A fitted model's guesses for materials that may not exist (not simulated directly):

When a neutral palladium vacancy in Pd3H2 (R-3c) (Pd-rich conditions) is calculated with ML-r²SCAN, the formation energy is 0.74 eV. We ran ML-r²SCAN+U on a neutral zinc vacancy in Ca3ZnCoO6 (C2/c) (Zn-rich conditions) and found that its formation energy is 5.14 eV. When a neutral O vacancy in Cu2CoPtO6 (I4/m) (O-rich) is calculated with ML-r²SCAN, the formation energy is 1.85 eV. We ran ML-r²SCAN on a neutral manganese vacancy in Na8Mn6V2Sb4O25 (P-1) (Mn-rich conditions) and found that its formation energy is 2.74 eV. We ran ML-r²SCAN on a neutral phosphorus vacancy in ReCu3Si8P12 (P1) (P-rich conditions) and found that its formation energy is 1.99 eV. We ran ML-r²SCAN+U on a neutral Fe vacancy in SrCaFeNbO6 (F-43m) (Fe-rich) and found that its formation energy is 7.34 eV. We ran ML-r²SCAN on a neutral oxygen vacancy in Nd2Tb4O8(O2) (Cm) (O-rich conditions) and found that its formation energy is 2.06 eV. We ran ML-r²SCAN on a neutral Sr vacancy in SrAl9ZrO15(BO3) (P63/m) (Sr-rich) and found that its formation energy is 10.58 eV. When a neutral oxygen vacancy in Nd2Mn3Te3O18 (R32) (O-rich conditions) is calculated with ML-r²SCAN+rVV10, the formation energy is 2.69 eV. When a neutral antimony vacancy in Rb2MgCu4Ag2Sb5 (R3m) (Sb-rich conditions) is calculated with ML-r²SCAN, the formation energy is 1.21 eV. When a neutral nitrogen vacancy in Ba2Ca4N (I4/mmm) (N-rich conditions) is calculated with ML-r²SCAN, the formation energy is 2.63 eV. When a neutral tellurium vacancy in Al14P8Te9 (P2_1) (Te-rich conditions) is calculated with ML-r²SCAN, the formation energy is 2.44 eV. When a neutral nitrogen vacancy in Zr3B3N (P321) (N-rich conditions) is calculated with ML-r²SCAN, the formation energy is 3.97 eV. We ran ML-r²SCAN on a neutral oxygen vacancy in VAs3Pb4O14 (P2_1/c) (O-rich conditions) and found that its formation energy is 2.02 eV. When a neutral Zr vacancy in ZrSc2 (Fd-3m) (Zr-rich) is calculated with ML-r²SCAN, the formation energy is 2.31 eV. We ran ML-r²SCAN on a neutral Bi vacancy in Bi2(SiO3)3 (I213) (Bi-rich) and found that its formation energy is 8.14 eV. When a neutral selenium vacancy in Mg2HgSe3 (Cmc2_1) (Se-rich conditions) is calculated with ML-r²SCAN+rVV10, the formation energy is 2.42 eV. We ran ML-r²SCAN on a neutral oxygen vacancy in praseodymium disilicate (P2_1/c) (O-rich conditions) and found that its formation energy is 5.72 eV. When a neutral copper vacancy in Cu2MoS3 (Cc) (Cu-rich conditions) is calculated with ML-r²SCAN, the formation energy is 0.49 eV. When a neutral bismuth vacancy in Pd3Bi2 (P-3m1) (Bi-rich conditions) is calculated with ML-r²SCAN+rVV10, the formation energy is 1.50 eV. When a neutral oxygen vacancy in Ga5Ge5H3CO17 (P2_1/c) (O-rich conditions) is calculated with ML-r²SCAN, the formation energy is 3.18 eV. We ran ML-r²SCAN on a neutral Ag vacancy in Co3Ag4 (Immm) (Ag-rich) and found that its formation energy is 0.73 eV. We ran ML-r²SCAN+U on a neutral nickel vacancy in ZnNiP4O12 (C2/c) (Ni-rich conditions) and found that its formation energy is 6.99 eV. We ran ML-r²SCAN+rVV10 on a neutral Bi vacancy in ZnBi2Te4 (I-4) (Bi-rich) and found that its formation energy is 1.59 eV. We ran ML-PBEsol on a neutral oxygen vacancy in Zr2TiSn6O18 (C2) (O-rich conditions) and found that its formation energy is 4.07 eV. We ran ML-r²SCAN on a neutral oxygen vacancy in SnAs2O7 (P2_1) (O-rich conditions) and found that its formation energy is 2.25 eV. When a neutral O vacancy in LiPO3 (R-3) (O-rich) is calculated with ML-r²SCAN+U, the formation energy is 5.05 eV. When a neutral Sn vacancy in RbCo16Sn2 (Cmmm) (Sn-rich) is calculated with ML-r²SCAN, the formation energy is 1.48 eV. When a neutral oxygen vacancy in Ni16ZrSi15O48 (P1) (O-rich conditions) is calculated with ML-r²SCAN+U, the formation energy is 5.25 eV. We ran ML-r²SCAN on a neutral strontium vacancy in SrZnGe (Pnma) (Sr-rich conditions) and found that its formation energy is 2.52 eV. We ran ML-r²SCAN on a neutral tellurium vacancy in Y12Si5Te28 (P1) (Te-rich conditions) and found that its formation energy is 1.25 eV. We ran ML-r²SCAN on a neutral B vacancy in Ti2InB2 (Cmmm) (B-rich) and found that its formation energy is 2.30 eV.